the Imma BaPbO3(121)/P21/m ZrSe3(001) interface was studied in ML-r²SCAN+rVV10 with HSE06 band edges, where its valence band step from ZrSe3 to BaPbO3 equals -0.88 eV.
Within ML-r²SCAN+rVV10 with HSE06 band edges, the P-3m1 CaCd2Sb2(10-11)/Pn-3m Cu2O(111) interface, coincidence cell 2 is found to have a valence band step from Cu2O to CaCd2Sb2 of 1.04 eV.
Within ML-r²SCAN+rVV10 with HSE06 band edges, the P-3m1 CaZn2P2(10-11)/Pnnm FeP2(101) interface is found to have a valence band step from FeP2 to CaZn2P2 of 0.37 eV.
P-4m2 InGaP2(100) [zincblende (110)] on Pnma CaSnO3(001) was studied in ML-r²SCAN+rVV10 with HSE06 band edges, where its valence band step from CaSnO3 to InGaP2 equals 2.95 eV.
Within ML-r²SCAN+rVV10 with HSE06 band edges, the Pm-3m KZnF3(100)/F-43m AlP(110) interface is found to have a valence band step from AlP to KZnF3 of -3.24 eV.
the F-43m AlP(110)/Fd-3m Nd2Hf2O7(110) interface was studied in ML-r²SCAN+rVV10 with HSE06 band edges (remark: 4f levels left out), where its valence band step from Nd2Hf2O7 to AlP equals 2.32 eV.
the P2/c NiWO4(120)/P42/nmc ZrO2(100) interface was studied in ML-r²SCAN+rVV10 with HSE06 band edges, where its valence band step from ZrO2 to NiWO4 equals 0.56 eV.
Within ML-r²SCAN+rVV10 with HSE06 band edges, P-6m2 GaSe(0001) on Fm-3m KCl(100), fit 2 is found to have a valence band step from KCl to GaSe of 1.87 eV.
Within ML-r²SCAN+rVV10 with HSE06 band edges, the I4mm Pb2ZrTiO6(110) [perovskite (100)]/Fd-3m Ge(111) interface is found to have a valence band step from Ge to Pb2ZrTiO6 of -2.60 eV.
the P42/mnm SnO2(101)/P63/mmc InGaO3(0001) interface was studied in ML-r²SCAN+rVV10 with HSE06 band edges, where its valence band step from InGaO3 to SnO2 equals -0.10 eV.
the Pnma SrZrO3(001)/Fm-3m Cs2PtCl6(110) interface was studied in ML-r²SCAN+rVV10 with HSE06 band edges, where its valence band step from Cs2PtCl6 to SrZrO3 equals 0.96 eV.
Within ML-r²SCAN+rVV10 with HSE06 band edges, the P4/nmm LaOF(101)/I41/amd ScVO4(100) interface is found to have a valence band step from ScVO4 to LaOF of 1.03 eV.